To the reader: each result here is what a machine-learned model estimates the named functional would give, not a calculation or measurement. Some random noise has been added.

Result for the nearest-neighbour configuration of substitutional Ba on the Ge site and a single F interstitial in SiGe, ordered as zinc blende (the real alloy is random), estimated HSE06 level, binding energy (energy released when two neutral defects form a neutral pair): about 2.4 eV.
At the estimated HSE06 level, the defect-pair binding energy (all species neutral, positive for attraction) for the 1NN complex of F occupying one Ge site with one Al atom in place of a host Ge atom in SiGe (F-43m) is 0.6 eV.
Note that the estimated HSE06 pair binding energy (energy of the isolated neutral defects minus that of the neutral pair) for a single Au atom replacing Ge immediately neighbouring the Pd interstitial in Ge (Fd-3m) is 1.07 eV.
Result for a pair of adjacent defects in SiGe, ordered as zinc blende (the real alloy is random) comprising the Co interstitial and one Y atom in place of a host Si atom, estimated HSE06 level, pair binding strength (energy by which the neutral pair lies below its separate neutral constituents): 1.7 eV.
The estimated HSE06 value of the interstitial trapping energy (energy before capture minus energy after, neutral charge states throughout) for the defect in germanium made by adding B at an interstitial site to the dopant-decorated vacancy C4V is 3.8 eV.
With the estimated HSE06 functional, the defect-pair binding energy (all species neutral, positive for attraction) for a defect pair in Ge (Fd-3m) with the La_Ge substitutional defect next to substitutional Be on the Ge site works out to about 1.6 eV.
Our estimated HSE06 estimate of the association energy (energy released on pairing, with all species neutral) for Ag occupying one Ge site directly beside a single Mg atom replacing Ge in SiGe, ordered as zinc blende (the real alloy is random) is 0.7 eV.
With exchange and correlation described by estimated HSE06, the trapping energy (energy released when the neutral cluster binds one more neutral interstitial) for a single Au interstitial attached to the dopant-decorated vacancy Sb4V in Si (Fd-3m) is 2.2 eV.
With exchange and correlation described by estimated HSE06, the complex binding energy (sum of the two neutral formation energies minus that of the neutral pair) for an extra Li atom between lattice sites paired with one Al atom in place of a host Ge atom at nearest-neighbour distance in Ge is about 0.90 eV.
Estimated HSE06 predicts the neutral-state binding energy for the nearest-neighbour configuration of interstitial Co and interstitial N in SiGe, ordered as zinc blende (the real alloy is random) to be 1.88 eV.
For the binding energy (separated minus paired, all defects neutral) of a substitutional Y atom paired with a substitutional Sc atom at nearest-neighbour distance in Si, estimated HSE06 yields about 2.52 eV.
As for a vacancy whose nearest neighbours include one B and one Se in germanium, the total complex binding energy (summed formation energies of the neutral constituents minus that of the neutral cluster) with estimated HSE06 comes out at about 2.3 eV.
For the centre in SiGe, ordered as zinc blende (the real alloy is random) resulting from the capture of Ta at an interstitial site by a vacancy on the Ge sublattice (remark: all defects neutral), the estimated HSE06 pair binding energy is 2.64 eV.
At the estimated HSE06 level, the interstitial-to-cluster binding energy for a monovacancy with one S substituted in its first shell in Si after capturing one Al atom in an interstitial position (remark: all defects neutral) is about 5.2 eV.
The estimated HSE06 value of the pair dissociation energy (energy needed to split the neutral pair into isolated neutral defects) for an interstitial Zr atom directly beside Al on a host lattice site in Si is 1.6 eV.
For the Ag interstitial added to a vacancy whose nearest neighbours include four S in Ge (Fd-3m) (remark: all defects neutral), the binding energy of the added interstitial at the estimated HSE06 level of theory is about 2.0 eV.
Estimated HSE06 pair binding energy (energy of the isolated neutral defects minus that of the neutral pair) for substitutional N adjacent to a substitutional Be atom in silicon: about 2.1 eV.
Method: estimated HSE06; property: defect binding energy (pair and separate parts all uncharged, positive means bound); structure: silicon with Sb substituting for Si sitting right next to a single Fe interstitial; value: about 0.1 eV.
